Machine-learning estimates, not calculations

According to surrogate r²SCAN+rVV10, CuPd(110) on SnO2(101) (rutile structure) (remark: this method failed a lab check: a work of adhesion's change between two substrates) has a W$_{sep}$ of 1.78 J/m².
At the surrogate r²SCAN+rVV10 level, the cubic YIr$_2$(111)/rhombohedral NiCl$_2$(0001) interface (remark: this method failed a lab check: work of separation) shows a W$_{sep}$ of 0.78 J/m².
At the surrogate r²SCAN+rVV10 level, the chalcopyrite CuAlTe$_2$(110)/rhombohedral Cs$_2$O(0001) interface shows a W$_{sep}$ of 0.33 J/m².
At the surrogate r²SCAN+rVV10 level, Rh(111) on a TaSi$_2$(11$\bar{2}$1) substrate (remark: this method has passed no lab check, and failed one on pairs that react) shows a W$_{sep}$ of 5.28 J/m².
At the surrogate r²SCAN+rVV10 level, the cubic LaPt$_2$(100)/hexagonal Re(10$\bar{1}$0) interface shows a W$_{sep}$ of 3.52 J/m².
According to surrogate r²SCAN+rVV10, P3121 IrGe4(0001) on P63/mmc WS2(0001) (remark: this method failed a lab check: work of separation) has a W$_{sep}$ of 0.57 J/m².
According to surrogate r²SCAN+rVV10, P6/mmm ThNi2(10-11) on P4/mmm Sr2Nb5O9(001) has a W$_{sep}$ of 1.73 J/m².
According to surrogate r²SCAN+rVV10, the hexagonal Ru(0001)/CrSi2-type NbGe$_2$(10$\bar{1}$1) interface has a W$_{sep}$ of 4.06 J/m².
According to surrogate r²SCAN+rVV10, the TaN(11$\bar{2}$0) [P$\bar{6}$2m]/orthorhombic SrSn(010) interface has a W$_{sep}$ of 1.44 J/m².
At the surrogate r²SCAN+rVV10 level, the orthorhombic IrSi(011)/α-Th(100) interface shows a W$_{sep}$ of 3.66 J/m².
At the surrogate r²SCAN+rVV10 level, the hexagonal TiB$_2$(0001)/cubic Laves phase YPt$_2$(110) interface shows a W$_{sep}$ of 4.72 J/m².
At the surrogate r²SCAN+rVV10 level, the orthorhombic FeB(001)/tetragonal Ti$_2$N(111) interface shows a W$_{sep}$ of 4.25 J/m².
At the surrogate r²SCAN+rVV10 level, the trigonal PtS$_2$(0001)/chalcopyrite AgAlTe$_2$(101) interface shows a W$_{sep}$ of 0.26 J/m².
According to surrogate r²SCAN+rVV10, the cubic TaC(100)/tetragonal CoSn$_2$(101) interface has a W$_{sep}$ of 1.38 J/m².
At the surrogate r²SCAN+rVV10 level, the trigonal Sc$_2$C(01$\bar{1}$1)/hexagonal LiPd(0001) interface shows a W$_{sep}$ of 2.9 J/m².
At the surrogate r²SCAN+rVV10 level, the rhombohedral MoB$_2$(01$\bar{1}$2)/orthorhombic Mo$_2$C(101) interface shows a W$_{sep}$ of 5.79 J/m².
According to surrogate r²SCAN+rVV10, Cmcm YGe(001) on Cmcm YGe3(010) has a W$_{sep}$ of 1.92 J/m².
At the surrogate r²SCAN+rVV10 level, Pnma Cr3C2(001) on Cmcm HfGe2(010) shows a W$_{sep}$ of 4.03 J/m².
According to surrogate r²SCAN+rVV10, the cubic GeTe(111)/orthorhombic SrV$_2$O$_6$(100) interface has a W$_{sep}$ of 0.38 J/m².
According to surrogate r²SCAN+rVV10, the cubic NiAl(111)/hexagonal Hf$_2$S(10$\bar{1}$0) interface has a W$_{sep}$ of 3.1 J/m².
According to surrogate r²SCAN+rVV10, Tl(0001) on a ZnWO$_4$(010) substrate (remark: this method failed a lab check: a work of adhesion's change between two substrates) has a W$_{sep}$ of 0.5 J/m².
At the surrogate r²SCAN+rVV10 level, Fm-3m NdTe(100) on Im-3m Na(110) shows a W$_{sep}$ of 0.48 J/m².
According to surrogate r²SCAN+rVV10, I4/mcm Pt3Ge(101) on C2/m Ga2O3(100) (remark: this method failed a lab check: work of separation) has a W$_{sep}$ of 0.92 J/m².
According to surrogate r²SCAN+rVV10, R-3c Ni3C(10-14) on Pn-3m Ag2O(100) (remark: this method failed a lab check: work of separation) has a W$_{sep}$ of 3.37 J/m².
According to surrogate r²SCAN+rVV10, the tetragonal CoSn$_2$(110)/body-centered cubic Mo(110) interface has a W$_{sep}$ of 3.39 J/m².
At the surrogate r²SCAN+rVV10 level, I41/amd WB(001) on P21/m TaSe3(10-1) shows a W$_{sep}$ of 0.84 J/m².
At the surrogate r²SCAN+rVV10 level, the cubic BaNbO$_3$(100)/cubic Pd$_3$Sn(111) interface shows a W$_{sep}$ of 1.6 J/m².
At the surrogate r²SCAN+rVV10 level, the cubic Ir(100)/face-centered cubic Ni(100) interface shows a W$_{sep}$ of 5.41 J/m².
At the surrogate r²SCAN+rVV10 level, NiAl(110) on TiSi(110) (FeB structure) (remark: this method has passed no lab check, and failed one on pairs that react) shows a W$_{sep}$ of 2.71 J/m².
According to surrogate r²SCAN+rVV10, the cubic Cu$_3$Au(100)/cubic SrS(100) interface (remark: this method failed a lab check: work of separation) has a W$_{sep}$ of 1.06 J/m².
According to surrogate r²SCAN+rVV10, the hexagonal ScB$_2$(11$\bar{2}$0)/orthorhombic Sr$_2$PdO$_3$(001) interface (remark: this method failed a lab check: work of separation) has a W$_{sep}$ of 1.65 J/m².
According to surrogate r²SCAN+rVV10, the orthorhombic LaRh(010)/hexagonal Mg(10$\bar{1}$0) interface has a W$_{sep}$ of 1.33 J/m².